Rough figures, taken from calculations and perturbed at random

Q: What does approximate HSE06 give for Y on La's site next to Zr on La's site in hexagonal La2O3 [P-3m1]?
A: The binding energy for Y_La× + Zr_La′ → (Y_La-Zr_La)′ (energy cost of separating the pair) is 0.19 eV.